Surrogate-model predictions

Within ML-estimated HSE, Lu on Hf's site next to interstitial Hf in HfO2 in Pca21 (remark: shallow levels aren't counted) is found to have a transition level above valence band (-1/-2) of 5.27 eV.
Al substituting for Mo adjacent to an O interstitial defect in molybdenite (molybdenum disulphide) in P6_3/mmc was studied in surrogate HSE, where its binding energy (positive if they attract) (Al_Mo(-1) + O_i(0) + h⁺ → Al_Mo–O_i(0)) equals 0.49 eV.
Within surrogate HSE, Sr substituting for Zn adjacent to a Fe interstitial defect in wurtzite zinc(II) oxide in P6_3mc is found to have a binding energy (positive if they attract) (Sr_Zn(0) + Fe_i(+2) → Sr_Zn–Fe_i(+2)) of 0.12 eV.
Within surrogate HSE, Na on Ga's site next to Ta on Ga's site in wurtzite GaN in P63mc (remark: shallow levels aren't counted) is found to have a transition level above valence band (+1/0) of 0.41 eV.